Estimates, from a fitted model

Properties of AsGaHfNi
ML-estimated bulk modulus: 150 GPa
The ML-estimated refractive index of In0.06Ga0.94As (space group F-43m) lies near 3.5.
Note that the room-temperature ML-estimated point of fusion of GaS$_{3}$Sc is 1538 K.
For comparison, Cd0.2Ga0.85Sb0.8Te0.15 has an ML-estimated band gap E_g of 0.72 electronvolts.
Input parameters for SbSe$_{3}$Tl$_{3}$: ML-estimated relative permittivity = 34.8
Does anyone have the ML-estimated enthalpy of formation of C$_{3}$N (#65) handy?
It's 0.18 eV/atom.
- Ba$_{3}$O$_{9}$WZr$_{2}$: ML-estimated average volume per atom ~ 14.38 Å³ per atom
yeah Sr$_{0.08}$Yb$_{0.92}$H$_{3}$ (#12) has an ML-estimated band gap of 1.8 eV
Reminder to self: ML-estimated band gap of CaNb$_{2}$O$_{7}$Rb$_{2}$ = 3.0 eV.
As a reference point, Ag2P7 has an ML-estimated E_g of 1.58 eV.
yeah TiZrInP has an ML-estimated linear thermal expansion coefficient of 6.8 ×10⁻⁶ K⁻¹
TiZn$_{0.6}$Cu$_{0.4}$O$_{3}$ has an ML-estimated highest phonon frequency of 804 cm⁻¹.
Reminder to self: ML-estimated energy of formation of ClH$_{4}$O$_{4}$Sb = -1.0 eV/atom.
In AgC0.02Al0.98O2, ML-estimated band gap energy is 2.9 eV.
Near room temperature, the ML-estimated formation enthalpy of LiS is -1.19 eV atom⁻¹.
So the ML-estimated room-temperature resistivity of PrAuAl₃ is 21 μΩ·cm.